film of TaTe4(110) (P4/mcc) on MoTe2(0001) (P63/mmc)
functional: ML-r2SCAN+rVV10
remark: this method failed a lab check
work of separation: 0.3 J/m²

Fm-3m PtSn2(111) on R-3m Sb(0001)
functional: ML-r2SCAN+rVV10
remark: this method failed a lab check
work of separation: 0.6 J/m²

film of Cu6Sn5(110) (C2/c) on WB2(10-13) (P63/mmc), coincidence cell 2
functional: ML-r2SCAN+rVV10
remark: this method failed a lab check
work of separation: 2.6 J/m²

film of NaI(100) (Fm-3m) on GaO2H(100) (Pnma)
functional: ML-r2SCAN+rVV10
remark: this method failed a lab check
work of separation: 0.3 J/m²

P-3m1 MgCl2(0001) on Pm-3n W(100)
functional: ML-r2SCAN+rVV10
remark: this method failed a lab check
work of separation: 0.4 J/m²

P-3m1 Er2O2Se(0001) on Pnma LaYO3(110)
functional: ML-r2SCAN+rVV10
remark: this method failed a lab check
work of separation: 1.5 J/m²

Pn-3m Cu2O(110) on Pnma Ca2Ge(011)
functional: ML-r2SCAN+rVV10
remark: this method failed a lab check
work of separation: 2.8 J/m²

Pm-3m Ni3Ge(110) on P63mc ZnO(11-20)
functional: ML-r2SCAN+rVV10
remark: this method failed a lab check
work of separation: 2.1 J/m²

film of AgGaS2(101) (I-42d) on CsPbBr3(010) (Pnma)
functional: ML-r2SCAN+rVV10
remark: this method failed a lab check
work of separation: 0.5 J/m²

Fm-3m NiSi2(111) on Pnma CaSnO3(100)
functional: ML-r2SCAN+rVV10
remark: this method failed a lab check
work of separation: 1.9 J/m²

film of Ta2GaC(0001) (P63/mmc) on RbSmSe2(0001) (R-3m)
functional: ML-r2SCAN+rVV10
remark: this method failed a lab check
work of separation: 0.3 J/m²

I4/mcm Fe2B(001) on P63/mmc TaS2(0001)
functional: ML-r2SCAN+rVV10
remark: this method failed a lab check
work of separation: 2.1 J/m²

film of MgBr2(0001) (P-3m1) on RbTmS2(0001) (R-3m)
functional: ML-r2SCAN+rVV10
remark: this method failed a lab check
work of separation: 0.1 J/m²

Cmcm ScGe2(021) on P4/mmm MnPt(101)
functional: ML-r2SCAN+rVV10
remark: this method failed a lab check
work of separation: 2.8 J/m²

film of Ca3WO6(10-1) (P21/c) on SnO2(110) (P42/mnm)
functional: ML-r2SCAN+rVV10
remark: this method failed a lab check
work of separation: 2.1 J/m²

film of Ti2C(100) (Fd-3m) on Bi2GeTe4(0001) (R-3m)
functional: ML-r2SCAN+rVV10
remark: this method failed a lab check
work of separation: 1.5 J/m²

film of LaSeF(0001) (P63/mmc) on XeIF7(112) (I4/m)
functional: ML-r2SCAN+rVV10
remark: this method failed a lab check
work of separation: 0.9 J/m²

film of CdBr2(0001) (P63mc) [4H polytype] on SnO2(100) (P42/mnm), coincidence cell 2
functional: ML-r2SCAN+rVV10
remark: this method failed a lab check
work of separation: 0.2 J/m²

film of Ti5Si4(001) (P41212) on CrN(100) (Fm-3m)
functional: ML-r2SCAN+rVV10
remark: this method failed a lab check
work of separation: 2.8 J/m²

film of AlSb(111)B (F-43m) on ScF3(110) (Pm-3m)
functional: ML-r2SCAN+rVV10
remark: this method failed a lab check
work of separation: 0.8 J/m²

film of YbPd(111) (Pm-3m) on Li2O(111) (Fm-3m)
functional: ML-r2SCAN+rVV10
remark: this method failed a lab check
work of separation: 1.0 J/m²

Cc Cu2SiSe3(010) on Pm-3m BaSnO3(110), fit 2
functional: ML-r2SCAN+rVV10
remark: this method failed a lab check
work of separation: 1.4 J/m²

P63/mmc WSe2(0001) on Cmmm BiTi8O7(010)
functional: ML-r2SCAN+rVV10
remark: this method failed a lab check
work of separation: 0.7 J/m²

film of ScNiBi(110) (F-43m) on Ba2TiO4(001) (P21/c)
functional: ML-r2SCAN+rVV10
remark: this method failed a lab check
work of separation: 1.0 J/m²